{"compound": "GaAs1−xPx (x = 0.5625)/AlAs1−xPx (x = 0.875) heterojunction on GaAs(110)", "method": "ML-HSE06 + spin-orbit coupling", "remark": "this method failed a lab check", "VBM of the first layer relative to the second layer [eV]": 0.69}
{"compound": "GaAs1−xPx (x = 0.1875)/GaAs1−xPx (x = 0.6875) heterojunction on Si0.25Ge0.75(001)", "method": "ML-HSE06 + spin-orbit coupling", "remark": "this method failed a lab check", "VBM of the first layer relative to the second layer [eV]": 0.14}
{"compound": "CdS0.25Se0.375Te0.375/Zn0.25Cd0.5625Mg0.1875Te heterojunction on CdSe0.75Te0.25(001)", "method": "ML-HSE06 + spin-orbit coupling", "remark": "this method failed a lab check", "VBM of the first layer relative to the second layer [eV]": -0.35}
{"compound": "Mg0.125Cd0.125Hg0.75O/InxAl1−xN (x = 0.125) heterojunction on GaN(0001)", "method": "ML-HSE06 + spin-orbit coupling", "remark": "this method failed a lab check", "VBM of the first layer relative to the second layer [eV]": 0.81}
{"compound": "Hg0.0625Cd0.75Mg0.1875Se0.3125Te0.6875/InSb heterojunction on CdTe(001)", "method": "ML-HSE06 + spin-orbit coupling", "remark": "this method failed a lab check", "VBM of the first layer relative to the second layer [eV]": -0.84}
{"compound": "InxGa1−xAs (x = 0.5)/AlAs1−xSbx (x = 0.1875) heterojunction on GaSb(110)", "method": "ML-HSE06 + spin-orbit coupling", "remark": "this method failed a lab check", "VBM of the first layer relative to the second layer [eV]": 0.19}
{"compound": "Zn0.3125Cd0.6875Se/In0.9375Ga0.0625As0.5P0.5 on InP(001)", "method": "ML-HSE06 + spin-orbit coupling", "remark": "this method failed a lab check", "VBM of the first layer relative to the second layer [eV]": -0.61}
{"compound": "InP/InxAl1−xAs (x = 0.25) heterojunction on GaSb(001)", "method": "ML-HSE06 + spin-orbit coupling", "remark": "this method failed a lab check", "VBM of the first layer relative to the second layer [eV]": -0.12}
{"compound": "In0.75Ga0.25P/In0.1875Ga0.8125Sb on GaAs(001)", "method": "ML-HSE06 + spin-orbit coupling", "remark": "this method failed a lab check", "VBM of the first layer relative to the second layer [eV]": -1.54}
{"compound": "In0.3125Al0.375Ga0.3125Sb/AlAs1−xSbx (x = 0.9375) heterojunction on GaSb(001)", "method": "ML-HSE06 + spin-orbit coupling", "remark": "this method failed a lab check", "VBM of the first layer relative to the second layer [eV]": 0.43}
{"compound": "In0.75Ga0.25As0.8125Sb0.1875/InxGa1−xAs (x = 0.4375) heterojunction on InP(001)", "method": "ML-HSE06 + spin-orbit coupling", "remark": "this method failed a lab check", "VBM of the first layer relative to the second layer [eV]": 0.31}
{"compound": "Si0.1875Ge0.8125/Si0.6875Ge0.3125 on Si0.53125Ge0.46875(001)", "method": "ML-HSE06 + spin-orbit coupling", "remark": "this method failed a lab check", "VBM of the first layer relative to the second layer [eV]": 0.46}
{"compound": "Zn0.125Cd0.875S0.5Te0.5/InxAl1−xAs (x = 0.8125) heterojunction on InP(001)", "method": "ML-HSE06 + spin-orbit coupling", "remark": "this method failed a lab check", "VBM of the first layer relative to the second layer [eV]": -0.30}
{"compound": "AlAs1−xPx (x = 0.125)/InxGa1−xAs (x = 0.3125) heterojunction on GaAs(001)", "method": "ML-HSE06 + spin-orbit coupling", "remark": "this method failed a lab check", "VBM of the first layer relative to the second layer [eV]": -0.76}
{"compound": "AlAs/GaAs1−xPx (x = 0.4375) heterojunction on Ge(110)", "method": "ML-HSE06 + spin-orbit coupling", "remark": "this method failed a lab check", "VBM of the first layer relative to the second layer [eV]": -0.44}
{"compound": "In0.0625Ga0.9375As/AlAs0.5P0.5 on GaP(110)", "method": "ML-HSE06 + spin-orbit coupling", "remark": "this method failed a lab check", "VBM of the first layer relative to the second layer [eV]": 1.00}
{"compound": "GaAs/AlxGa1−xP (x = 0.625) heterojunction on In0.25Ga0.75P(001)", "method": "ML-HSE06 + spin-orbit coupling", "remark": "this method failed a lab check", "VBM of the first layer relative to the second layer [eV]": 0.90}
{"compound": "GaSb/Zn0.4375Cd0.5625Se0.1875Te0.8125 heterojunction on ZnTe(001)", "method": "ML-HSE06 + spin-orbit coupling", "remark": "this method failed a lab check", "VBM of the first layer relative to the second layer [eV]": 0.73}
{"compound": "AlxGa1−xAs (x = 0.8125)/InxGa1−xAs (x = 0.4375) heterojunction on AlAs(001)", "method": "ML-HSE06 + spin-orbit coupling", "remark": "this method failed a lab check", "VBM of the first layer relative to the second layer [eV]": -0.62}
{"compound": "CdSe1−xTex (x = 0.8125)/In0.5625Al0.3125Ga0.125Sb heterojunction on CdTe(001)", "method": "ML-HSE06 + spin-orbit coupling", "remark": "this method failed a lab check", "VBM of the first layer relative to the second layer [eV]": -0.67}
{"compound": "AlAs/InxGa1−xP (x = 0.25) heterojunction on Ge(110)", "method": "ML-HSE06 + spin-orbit coupling", "remark": "this method failed a lab check", "VBM of the first layer relative to the second layer [eV]": -0.14}
{"compound": "In0.625Al0.375As0.8125P0.1875/Al0.625Ga0.375As0.4375Sb0.5625 heterojunction on InP(001)", "method": "ML-HSE06 + spin-orbit coupling", "remark": "this method failed a lab check", "VBM of the first layer relative to the second layer [eV]": -0.46}
{"compound": "Al0.375Ga0.625As0.6875P0.3125/Si1−xGex (x = 0.5) heterojunction on Ge(110)", "method": "ML-HSE06 + spin-orbit coupling", "remark": "this method failed a lab check", "VBM of the first layer relative to the second layer [eV]": -0.56}
{"compound": "GaAs1−xPx (x = 0.5625)/AlAs heterojunction on AlAs(001)", "method": "ML-HSE06 + spin-orbit coupling", "remark": "this method failed a lab check", "VBM of the first layer relative to the second layer [eV]": 0.45}
{"compound": "Zn0.25Mg0.75S0.4375Te0.5625/Hg0.0625Cd0.9375S0.25Se0.75 heterojunction on Zn0.5625Cd0.4375Te(001)", "method": "ML-HSE06 + spin-orbit coupling", "remark": "this method failed a lab check", "VBM of the first layer relative to the second layer [eV]": 0.14}
{"compound": "InAs/AlAs0.25Sb0.75 on In0.75Al0.25As(001)", "method": "ML-HSE06 + spin-orbit coupling", "remark": "this method failed a lab check", "VBM of the first layer relative to the second layer [eV]": -0.08}
{"compound": "Zn0.375Cd0.625Se/Cd0.375Mg0.625S0.125Se0.6875Te0.1875 on InP(001)", "method": "ML-HSE06 + spin-orbit coupling", "remark": "this method failed a lab check", "VBM of the first layer relative to the second layer [eV]": 0.05}
{"compound": "In0.1875Ga0.8125As0.6875Sb0.3125/InxGa1−xP (x = 0.9375) heterojunction on In0.875Al0.125As(001)", "method": "ML-HSE06 + spin-orbit coupling", "remark": "this method failed a lab check", "VBM of the first layer relative to the second layer [eV]": 0.64}
{"compound": "In0.3125Al0.4375Ga0.25As0.625Sb0.375/AlAs on InP(001)", "method": "ML-HSE06 + spin-orbit coupling", "remark": "this method failed a lab check", "VBM of the first layer relative to the second layer [eV]": 0.64}
{"compound": "InAs1−xSbx (x = 0.6875)/ZnxMg1−xTe (x = 0.5) heterojunction on In0.25Al0.75Sb(001)", "method": "ML-HSE06 + spin-orbit coupling", "remark": "this method failed a lab check", "VBM of the first layer relative to the second layer [eV]": 1.03}
{"compound": "InP/Al0.625Ga0.375As0.25Sb0.75 on InP(001)", "method": "ML-HSE06 + spin-orbit coupling", "remark": "this method failed a lab check", "VBM of the first layer relative to the second layer [eV]": -0.85}
{"compound": "Si0.03125Ge0.875Sn0.09375/Si1−xGex (x = 0.46875) heterojunction on Si(001)", "method": "ML-HSE06 + spin-orbit coupling", "remark": "this method failed a lab check", "VBM of the first layer relative to the second layer [eV]": 0.74}